{"formula": "double perovskite O6SbSr2Y", "xc": "ML-hybrid DFT (HSE06)", "high-frequency dielectric constant": 3.6}
{"formula": "Ga2O6Sr3", "sg": "P-1", "xc": "ML-r²SCAN+U and HSE06", "high-frequency dielectric constant": 3.1}
{"formula": "nickel metasilicate", "sg": "P43212", "xc": "ML-DFT (r2SCAN)", "electronic dielectric permittivity ε_el (r2SCAN meta-GGA)": 3.3}
{"formula": "Ag2LiO4V", "sg": "Cmce", "xc": "ML-DFT (r2SCAN)", "electronic dielectric permittivity ε_el (r2SCAN meta-GGA)": 4.8}
{"formula": "potassium pyrosulfate", "sg": "P21/c", "xc": "ML-DFT (r2SCAN)", "high-frequency dielectric constant": 2.2}
{"formula": "BaLu2S12Ti4", "sg": "Cmcm", "xc": "ML-DFT (r2SCAN)", "electronic dielectric permittivity ε_el (r2SCAN meta-GGA)": 9}
{"formula": "BaO12P3W2", "sg": "Cc", "xc": "ML-HSE06, on the structure from r²SCAN+U", "high-frequency dielectric constant": 3.4}
{"formula": "nickel pyrophosphate", "sg": "C2/m", "xc": "ML-hybrid DFT (HSE06)", "high-frequency dielectric constant": 3.1}
{"formula": "Zn2CrBi4AuO12", "sg": "P1", "xc": "ML-hybrid DFT (HSE06)", "high-frequency dielectric constant": 6.2}
{"formula": "ZnWSiN4", "sg": "P21", "xc": "ML-hybrid DFT (HSE06)", "high-frequency dielectric constant": 5.3}
{"formula": "Li3SbS4·8H2O", "sg": "P1", "xc": "ML-hybrid DFT (HSE06)", "high-frequency dielectric constant": 2.8}
{"formula": "GaO3Y", "sg": "Pnma", "xc": "ML-DFT (r2SCAN)", "electronic dielectric permittivity ε_el (r2SCAN meta-GGA)": 4.2}
{"formula": "Al7LiNa8Se18Ta2", "sg": "P21/m", "xc": "ML-r²SCAN and r²SCAN+rVV10", "high-frequency dielectric constant": 5.6}
{"formula": "BiFeO3", "sg": "Pnma", "xc": "ML-hybrid DFT (HSE06)", "high-frequency dielectric constant": 7.0}
{"formula": "La8Mo3O48W9", "sg": "R3", "xc": "ML-hybrid DFT (HSE06)", "high-frequency dielectric constant": 3.0}
{"formula": "KLi3O4Th", "sg": "Pnma", "xc": "ML-hybrid DFT (HSE06)", "high-frequency dielectric constant": 3.2}
{"formula": "CuF7Os", "sg": "Imma", "xc": "ML-r²SCAN+U and HSE06", "high-frequency dielectric constant": 2.4}
{"formula": "potassium nickel trifluoride", "sg": "Pm-3m", "xc": "ML-r²SCAN+U and HSE06", "high-frequency dielectric constant": 2.3}
{"formula": "Ca6GeN12Sn3Zr2", "sg": "P21", "xc": "ML-DFT (r2SCAN)", "high-frequency dielectric constant": 5.8}
{"formula": "F12In2Tl3Zn", "sg": "Ama2", "xc": "ML-r²SCAN+U and HSE06", "high-frequency dielectric constant": 2.8}
{"formula": "Ag3O9Pb3S2Sb3Sn", "sg": "P21/c", "xc": "ML-HSE06, on the structure from r²SCAN+rVV10", "ion-clamped dielectric constant from the HSE06 hybrid functional": 6.1}
{"formula": "C13H11N", "sg": "Pc", "xc": "ML-hybrid DFT (HSE06)", "high-frequency dielectric constant": 3.0}
{"formula": "Ba2O6SrW", "sg": "I-4", "xc": "ML-hybrid DFT (HSE06)", "high-frequency dielectric constant": 3.8}
{"formula": "HfMgS5Sr2", "sg": "Cmc21", "xc": "ML-r²SCAN and r²SCAN+rVV10", "high-frequency dielectric constant": 5.5}
{"formula": "strontium orthotellurate", "sg": "P21/c", "xc": "ML-DFT (r2SCAN)", "electronic dielectric permittivity ε_el (r2SCAN meta-GGA)": 3.4}
{"formula": "K3Ta3Si2O13", "sg": "P-62m", "xc": "ML-hybrid DFT (HSE06)", "high-frequency dielectric constant": 3.5}
{"formula": "GdAsO4", "sg": "I41/amd", "xc": "ML-hybrid DFT (HSE06)", "high-frequency dielectric constant": 3.3}
{"formula": "Ba5O6Sr", "sg": "Ccce", "xc": "ML-DFT (r2SCAN)", "high-frequency dielectric constant": 3.9}
{"formula": "Cd2Se3Zn", "sg": "Cc", "xc": "ML-DFT (r2SCAN)", "high-frequency dielectric constant": 6.5}
{"formula": "MnO3Sr2", "sg": "Pnma", "xc": "ML-r²SCAN0", "high-frequency dielectric constant": 3.6}
{"formula": "Al2CaS6Si", "sg": "P1", "xc": "ML-DFT (r2SCAN)", "electronic dielectric permittivity ε_el (r2SCAN meta-GGA)": 4.5}
{"formula": "BGa3O8Zn2", "sg": "R-3m", "xc": "ML-DFT (r2SCAN)", "electronic dielectric permittivity ε_el (r2SCAN meta-GGA)": 3.7}